# Machine-learning estimates for real and hypothetical materials (not first-principles results)

With ML-RPBE, we obtain for the (301) surface of V7Pd9 in I4/mmm an E_ads(H) from RPBE of -0.65 eV.

Calculations on Nb(110) on Ca₂V₂O₇(001) with ML-r²SCAN+rVV10 (remark: this method failed a lab check) yield a work of separation W_sep of 2.28 J m⁻².

With ML-r²SCAN+U, we obtain for triclinic BaCrGaCuAsO₈ in P1̄, no. 2 (remark: without LO-TO splitting) a highest optical phonon frequency at Γ of 778 cm⁻¹.

With ML-DFT (r2SCAN), we obtain for the (112̄0) surface of rhombohedral GaN in R3̄m, no. 166 an E_surf of 1.60 J m⁻².

With ML-r²SCAN+rVV10 with HSE06 band edges, we obtain for the B₁₃C₂(011̄2)/c-BN(111)B interface (remark: this method failed a lab check) an n-SBH of 3.77 eV.

Calculations on a Ru(0001) coating on MgSiN₂(010) with ML-r²SCAN+rVV10 with HSE06 band edges yield an n-SBH of 2.98 eV.

With ML-HSE06 + spin-orbit coupling, we obtain for the Al₀.₄₃₇₅Ga₀.₅₆₂₅Sb–GaSb heterointerface grown on Zn₀.₅₂Cd₀.₄₈Se(110) (remark: this method failed a lab check) a conduction band offset Ec(second layer) − Ec(first layer) of -0.01 eV.

Calculations on platinum-palladium-hafnium glass (47 at.% Pt, 43 at.% Pd and 10 at.% Hf) with ML-DFT (r2SCAN) (remark: a learned potential made the glass) yield a formation energy relative to the pure elements of -0.37 eV/atom.